Output of a DFT surrogate for possibly hypothetical materials.

Q: What does ML-r2SCAN+rVV10 give for monoclinic K2ZnSnTe4 in P2_1/m, #11?
A: The formation energy from the elements is -0.75 eV atom⁻¹.